ML estimates for known or invented materials

## KNa2Ca3W4 in No. 129
ML-r2SCAN+rVV10 results
bulk modulus: 24 GPa

## LiFe3CoF12 in No. 20
ML-r2SCAN+U results
predicted band gap: 2.3 eV

## ordered Mg0.5Zn0.5Be2N2 in No. 164, (11-20) slab
ML-r2SCAN results
ionization potential: 4.4 eV

## BaTa2Bi2PbO11 in No. 2
ML-r2SCAN results
electronic permittivity by r2SCAN: 5.3